{"formula": "Ba0.5Ca0.5Zr0.5Hf0.5O3/BaSnO3 on SrSnO3(001)", "xc": "an ML model of a dielectric-dependent hybrid + SOC", "remark": "this method failed a lab check", "band offset VBM(first layer) − VBM(second layer) [eV]": 0.13}
{"formula": "Al₅Ga₃Mg₄O₁₆", "sg": "P1", "xc": "ML-HSE", "predicted E_gap [eV]": 5.78}
{"formula": "melt-quenched amorphous W–Y–O–N (22.5 at.% W, 7.1 at.% Y, 54.9 at.% O and 15.5 at.% N)", "xc": "ML-r²SCAN+rVV10", "remark": "a learned potential made the glass", "gravimetric density [g/cm³]": 6.56}
{"formula": "Pt₃Sn(111)/1L WSi₂N₄", "xc": "ML-r²SCAN+rVV10", "unrelaxed work of adhesion [J/m2]": 0.48}
{"formula": "GeSeB", "sg": "P2₁/c", "case": "interstitial Se", "xc": "ML-HSE", "remark": "further charges may be stable", "ε(+1/0) − E_v [eV]": 0.04}
{"formula": "Cd₂BaAs₂", "sg": "P-3m1", "case": "Ba vacancy, at the chemical potential limit most favorable to the defect", "xc": "ML-r²SCAN with HSE06 band edges", "remark": "further charges may be stable", "defect formation energy E^f for a mid-gap Fermi level [eV]": 0.82}
{"formula": "NiLaGeSi", "sg": "Cmcm", "xc": "ML-r²SCAN", "predicted E_gap [eV]": 0.00}
{"formula": "amorphous As64Al28La8 oxynitride with 23% N", "xc": "ML-r²SCAN", "remark": "a learned potential made the glass", "ΔE_f [eV per atom]": -2.01}
{"formula": "BaTiO₃/LaScO₃ heterostructure, (001) orientation, at the in-plane lattice constant of KTaO₃", "xc": "an ML model of a dielectric-dependent hybrid + SOC", "remark": "this method failed a lab check", "band offset CBM(second layer) − CBM(first layer) [eV]": 2.82}
{"formula": "Ge₃PbO₈", "sg": "P-1", "xc": "ML-r²SCAN", "α_V/3 at room temperature [ppm/K]": 5.9}
{"formula": "PtSrO₃", "sg": "Pnma", "xc": "ML-r²SCAN", "shear modulus of elasticity [GPa]": 60}
{"formula": "NiMnRb₄Cs₄F₁₂", "sg": "P2₁/c", "xc": "ML-r²SCAN+U+rVV10", "remark": "without LO-TO splitting", "ω_max(Γ) [cm⁻¹]": 421}
{"formula": "HgSiN₂", "sg": "I-42d", "case": "N vacancy", "xc": "ML-HSE", "remark": "further charges may be stable", "ε(+1/0) − E_v [eV]": 1.93}
{"formula": "ZrC(100)/1L HfSe₂", "xc": "ML-r²SCAN+rVV10 with HSE06 band edges", "remark": "this method failed a lab check", "φ_Bn [eV]": 0.17}
{"formula": "Au₂CoMg", "sg": "I4/mmm", "xc": "ML-r²SCAN+rVV10", "heat of formation [eV per atom]": -0.19}
{"formula": "melt-quenched amorphous Al₁₅.₁Zr₁₄Hf₆.₈O₆₄.₂", "xc": "ML-r²SCAN with HSE06's shift", "remark": "a learned potential made the glass; this method failed a lab check", "predicted Tauc-plot optical bandgap [eV]": 5.39}
{"formula": "Rh(111) on Li-ended LiAlO2(101) (γ-LiAlO2 structure)", "xc": "ML-r²SCAN+rVV10", "remark": "this method failed a lab check", "work of interfacial separation per unit area [J/m2]": 0.85}
{"formula": "Bi₁₇Y₆As₃P₂Se₃", "sg": "P-6m2", "case": "(10-11)-oriented surface", "xc": "ML-r²SCAN+rVV10", "work function φ [eV]": 4.20}
{"formula": "Fe₂Ga₂SrBaO₈", "sg": "P1", "xc": "ML-r²SCAN+U and HSE06", "static dielectric constant": 12.1}
{"formula": "TmMg(100) deposited on PtSe₂(0001)", "xc": "ML-r²SCAN+rVV10", "remark": "this method failed a lab check", "interface separation energy [J/m2]": 2.87}
{"formula": "Ga₂₄Cr₇AuO₄₈", "sg": "P1", "xc": "ML-HSE", "predicted E_gap [eV]": 2.18}
{"formula": "Pt₂FeVTi", "sg": "Cmm2", "xc": "ML-r²SCAN", "ħω_p [eV]": 3.41}
{"formula": "W₂Cr₂InO₃F₉", "sg": "R32", "xc": "ML-r²SCAN", "bulk modulus K [GPa]": 72}
{"formula": "Ti3TaC3", "sg": "Cmcm", "case": "Ta and C on each other's sites, charge: 0", "xc": "ML-r²SCAN", "swap energy ΔE_swap for two nearby atoms [eV]": 8.32}